## amorphous Sm0.9Al0.1O1.5 on GaN
ML-r²SCAN with hybrid band edges results
remark: a learned potential made the glass; this method failed a lab check; 4f levels left out
electron barrier: 1.38 eV

## amorphous MgSiO3 on top of InGaP2
ML-r²SCAN with hybrid band edges results
remark: a learned potential made the glass; this method failed a lab check
electron barrier: 2.81 eV

## amorphous Nb0.8Ti0.2O1.46P0.63 on top of 4H-SiC
ML-r²SCAN with hybrid band edges results
remark: a learned potential made the glass; this method failed a lab check
electron barrier: -0.18 eV

## amorphous Y0.9Lu0.1O1.5 on 4H-SiC
ML-r²SCAN with hybrid band edges results
remark: a learned potential made the glass; this method failed a lab check
electron barrier: -0.17 eV

## amorphous Si0.2Th0.8O2 on top of GaN
ML-r²SCAN with hybrid band edges results
remark: a learned potential made the glass; this method failed a lab check
electron barrier: 2.32 eV

## amorphous Er0.6Ti0.4O1.46N0.16 on top of single-layer WSe2
ML-r²SCAN with hybrid band edges results
remark: a learned potential made the glass; this method failed a lab check; 4f levels left out
electron barrier: 1.61 eV

## amorphous Ti0.7Si0.3O1.71N0.19 on InGaP2
ML-r²SCAN with hybrid band edges results
remark: a learned potential made the glass; this method failed a lab check
electron barrier: 1.02 eV

## amorphous HfN0.19O1.71 on top of SiGe
ML-r²SCAN with hybrid band edges results
remark: a learned potential made the glass; this method failed a lab check
electron barrier: 1.81 eV

## amorphous Ca0.7Zr0.3O0.79N0.34 on top of GaN
ML-r²SCAN with hybrid band edges results
remark: a learned potential made the glass; this method failed a lab check
electron barrier: 0.86 eV

## amorphous P2Zr2O9 on 4H-SiC
ML-r²SCAN with hybrid band edges results
remark: a learned potential made the glass; this method failed a lab check
electron barrier: 2.02 eV

## amorphous B0.7Si0.3O1.65 on top of 4H-SiC
ML-r²SCAN with hybrid band edges results
remark: a learned potential made the glass; this method failed a lab check
electron barrier: 3.70 eV

## amorphous Mg0.9Sn0.1O1.1 on top of GaN
ML-r²SCAN with hybrid band edges results
remark: a learned potential made the glass; this method failed a lab check
electron barrier: 0.22 eV

## amorphous Hf0.6Pr0.4O1.8 on top of 4H-SiC
ML-r²SCAN with hybrid band edges results
remark: a learned potential made the glass; this method failed a lab check; 4f levels left out
electron barrier: 0.54 eV

## amorphous B0.9Sc0.1O1.5 on top of 4H-SiC
ML-r²SCAN with hybrid band edges results
remark: a learned potential made the glass; this method failed a lab check
electron barrier: 3.27 eV

## amorphous Ti0.2Hf0.8O2 on top of GaAs
ML-r²SCAN with hybrid band edges results
remark: a learned potential made the glass; this method failed a lab check
electron barrier: 1.52 eV

## amorphous La0.8Y0.2O1.5 on top of GaAs
ML-r²SCAN with hybrid band edges, after melting in r²SCAN results
remark: this method failed a lab check
electron barrier: 1.90 eV

## amorphous Ba0.9Y0.1O1.05 on top of 4H-SiC
ML-r²SCAN with hybrid band edges results
remark: a learned potential made the glass; this method failed a lab check
electron barrier: -0.53 eV

## amorphous Zr0.9Ga0.1O1.95 on top of InGaAs2
ML-r²SCAN with hybrid band edges results
remark: a learned potential made the glass; this method failed a lab check
electron barrier: 2.34 eV

## amorphous Dy2O3 on monolayer WSe2
ML-r²SCAN with hybrid band edges results
remark: a learned potential made the glass; this method failed a lab check; 4f levels left out
electron barrier: 2.51 eV

## amorphous Be0.8Si0.2O1.2 on top of single-layer MoS2
ML-r²SCAN with hybrid band edges results
remark: a learned potential made the glass; this method failed a lab check
electron barrier: 3.46 eV

## amorphous Ta2O5 on top of GaSb
ML-r²SCAN with hybrid band edges results
remark: a learned potential made the glass; this method failed a lab check
electron barrier: 1.28 eV

## amorphous MgSiO3 on top of InSb
ML-r²SCAN with hybrid band edges results
remark: a learned potential made the glass; this method failed a lab check
electron barrier: 4.04 eV

## amorphous Zr0.8Al0.2O1.9 on GaN
ML-r²SCAN with hybrid band edges results
remark: a learned potential made the glass; this method failed a lab check
electron barrier: 1.54 eV

## amorphous N0.6Dy0.4O2.1 on top of GaN
ML-r²SCAN with hybrid band edges results
remark: a learned potential made the glass; this method failed a lab check; 4f levels left out
electron barrier: 2.02 eV

## amorphous ScTaO4 on top of single-layer MoTe2
ML-r²SCAN with hybrid band edges results
remark: a learned potential made the glass; this method failed a lab check
electron barrier: 1.19 eV

## amorphous Si0.7Al0.3O1.85 on top of single-layer WSe2
ML-r²SCAN with hybrid band edges results
remark: a learned potential made the glass; this method failed a lab check
electron barrier: 1.98 eV

## amorphous Ta0.6La0.4O1.8N0.2 on top of GaN
ML-r²SCAN with hybrid band edges results
remark: a learned potential made the glass; this method failed a lab check
electron barrier: 1.43 eV

## amorphous Si0.4Hf0.6O2 on top of SiGe
ML-r²SCAN with hybrid band edges results
remark: a learned potential made the glass; this method failed a lab check
electron barrier: 2.47 eV

## amorphous Y0.7Zr0.3O1.65 on 4H-SiC
ML-r²SCAN with hybrid band edges results
remark: a learned potential made the glass; this method failed a lab check
electron barrier: 0.16 eV

## amorphous La0.9Er0.1O0.91N0.39 on top of 4H-SiC
ML-r²SCAN with hybrid band edges results
remark: a learned potential made the glass; this method failed a lab check; 4f levels left out
electron barrier: -0.46 eV

## amorphous Al2Zn2O5 on top of GaAs
ML-r²SCAN with hybrid band edges, after melting in r²SCAN results
remark: this method failed a lab check
electron barrier: 0.78 eV

## amorphous NbDyO4 on top of GaN
ML-r²SCAN with hybrid band edges results
remark: a learned potential made the glass; this method failed a lab check; 4f levels left out
electron barrier: 1.10 eV